We used a machine-learned model to estimate what the named method would give for every value below; these are not calculations or measurements. Some random noise has been added.

The segregation energy (energy change on moving the dopant from inside the semiconductor to its most stable interface site) for an interstitial Cr atom at the interface of Ge (111) with an overlayer of La (remark: an idealized interface), according to estimated DFT-r2SCAN, is -3.52 eV.
Note on Sb substituting for Si at the interface of Si (110) with an overlayer of PdSn₃ (remark: an idealized interface): interfacial segregation energy with estimated DFT-r2SCAN is about -1.09 eV.
If you need the interfacial segregation energy for interstitial Cu at the interface of Si (111) with an overlayer of Ta₂Co (remark: an idealized interface), estimated DFT-r2SCAN gives -1.24 eV.
For an interface between Ti₂Pd₃ and Si (001) containing one Li atom in an interstitial position (remark: an idealized interface), the estimated DFT-r2SCAN bulk-to-interface transfer energy (dopant energy at the best interface site minus that in the semiconductor) is about -0.74 eV.
